Predictions of a model fitted to DFT for possibly hypothetical materials (not calculations).

Crystal	Space group	System	Method	Remark	Result
Ni3Cu3TiMg2Y3	No. 216	-	ML-DFT-r2SCAN	-	shear modulus 34.6 GPa
Mn	No. 217	isolated Zr impurity	ML-DFT-r2SCAN	-	heat of solution from its element -0.18 eV
amorphous ZnInWOx (Zn:In:W = 66:23:11)	-	-	ML-DFT-r2SCAN	a learned potential made the glass	static dielectric constant 15.5
GaLaO3	No. 63	Ga on the La site	ML-r2SCAN with HSE06 band edges	further charges may be stable	transition level above valence band (+1/0) 1.14 eV
Ta3Al2C(110)/SnO(001)	-	-	ML-r2SCAN+rVV10	this method failed a lab check	work of separation 1.31 J/m²
Al2SrNaN3	No. 194	-	ML-DD-RSH-CAM with spin-orbit coupling	-	predicted band gap 3.09 eV
HfPt3 on InGaP2(001)	-	-	ML-r2SCAN with HSE06 band edges	this method failed a lab check	electron barrier 0.83 eV
NbV8GaC6	P4/mmm	-	ML-DFT-r2SCAN	-	resistivity at 300 K 51 μΩ cm
PdSnNi3Zr2Pr2	No. 25	-	ML-DFT-PBEsol	-	resistivity at 300 K 76 μΩ cm
Y3LiS4	No. 221	-	ML-DFT-r2SCAN	-	bulk modulus 85 GPa
SrSn2B2O6	No. 147	-	ML-r2SCAN+rVV10	-	mean electron mass 0.94 electron masses
MgZr2ScAs5	C2/m	As and Mg on each other's sites, charge: 0	ML-DFT-r2SCAN	-	energy to exchange two nearby atoms 2.34 eV
KSb(VO4)2	R-3	-	ML-DFT-r2SCAN	without LO-TO splitting	top optical phonon 1010 cm⁻¹
MgY2TbCaRbTe7	No. 15	-	ML-GW (G0W0 from r2SCAN)	4f levels left out	predicted band gap 2.49 eV
Al0.5625Ga0.4375As0.1875Sb0.8125/AlAs0.3125P0.6875 on In0.3125Al0.6875P(001)	-	-	ML-HSE06 + SOC	this method failed a lab check	hole barrier from the first layer into the second 1.62 eV
In2Li2Rb3KCl12	No. 166	-	ML-r2SCAN+rVV10	-	mean electron mass 0.62 electron masses